Rough figures, taken from calculations and perturbed at random

The V_In-H_i pair in bixbyite In2O3 was studied in approximate HSE06 (remark: the host may rearrange around v_In–H_i(+2); the host may rearrange around v_In(+1)), where its complex binding energy, v_In(+1) + H_i(+1) → v_In–H_i(+2) equals 0.99 eV.
Within approximate HSE06, the nearest-neighbour configuration of the Si-on-Al substitution and O occupying one As site in zinc-blende AlAs is found to have a binding energy of the complex formed via O_As(+1) + Si_Al(+1) → O_As–Si_Al(+2) of -1.16 eV.
W at a site normally held by Hf and Mg substituting for Hf side by side in Hf0.5Zr0.5O2 in hafnia's polar orthorhombic form, with Hf and Zr in alternate (001) planes was studied in approximate HSE06 (remark: some electrons of Mg_Hf–W_Hf(-5) may be the host's own; Mg_Hf–W_Hf(-5) may not be converged; some electrons of W_Hf(-3) may be the host's own), where its binding energy of the pair in charge state -5 equals -0.65 eV.
Within approximate HSE06, Ge on Si's site next to Si on C's site in 4H-SiC (remark: Ge_Si–Si_C(0) can rearrange into a lower defect) is found to have a binding energy (positive if they attract) (Ge_Si(0) + Si_C(0) → Ge_Si–Si_C(0)) of 0.32 eV.
Within approximate HSE06, a vacancy left by a missing O atom paired with an empty Hf lattice site at nearest-neighbour distance in monoclinic HfO2 (remark: v_Hf–v_O(-4) may not be converged) is found to have a -3/-4 charge-state transition energy above the VBM of 5.42 eV.
Within approximate HSE06, the Ge_Al-O_i pair in sapphire (Al2O3) is found to have a binding energy for all-neutral constituents of 1.81 eV.
A nearest-neighbor pair of a C_N substitution and B at a Ga site in wurtzite GaN (P63mc) was studied in approximate HSE06 (remark: B_Ga–C_N(+3) has rearranged away from the named sites), where its transition level above valence band (+3/0) equals 0.57 eV.
Within approximate HSE06, the Ga monovacancy as a nearest neighbour of a single H interstitial in zinc-blende GaSb (F-43m) is found to have a binding energy (positive if they attract) (v_Ga(-2) + H_i(+1) → v_Ga–H_i(-1)) of 1.08 eV.
Within approximate HSE06, In at a site normally held by Ga with a single Li atom replacing Ga as its nearest neighbour in β-Ga2O3 (remark: the host may rearrange around In_Ga–Li_Ga(+2); the host may rearrange around In_Ga–Li_Ga(+1)) is found to have a ε(+2/+1) referenced to the valence band edge of 0.53 eV.
Within approximate HSE06, Sn on In's site next to a vacancy of O in InGaZnO4 (P2/m) (an ordered alloy) is found to have an association energy for Sn_In(+1) + v_O(+2) → Sn_In–v_O(+3) of -1 eV.
A H atom at an interstitial site beside a H atom at an interstitial site in rock-salt MgO was studied in approximate HSE06, where its complex binding energy, H_i(-1) + H_i(-1) → H_i–H_i(-2) equals -0.13 eV.
Within approximate HSE06, a vacancy left by a missing Ge atom and the V_O defect on neighbouring sites in rutile GeO2 (remark: v_Ge–v_O can rearrange into a lower defect) is found to have a E(-1/-2) − E_VBM of 1.74 eV.
Au on interstitial sites [+1] in TiO2 (anatase) was studied in approximate r2SCAN, where its migration barrier (in all three dimensions) equals 1.28 eV.
Within approximate HSE06, the Mg_Si-P_Si complex in α-quartz SiO2 (remark: the host may rearrange around Mg_Si–P_Si(+1)) is found to have a E_C − ε(+1/0) of 6.35 eV.
B on Ga's site next to a vacancy of As in zinc-blende GaAs (F-43m) was studied in approximate HSE06 (remark: B_Ga–v_As can rearrange into a lower defect; v_As can rearrange into a lower defect), where its neutral binding energy equals 0.1 eV.
Migration of interstitial Al in Si (Fd-3m) (diamond-cubic, charge +1) was studied in approximate HSE06, where its migration barrier (at least along [1 0 -1]) equals 1.47 eV.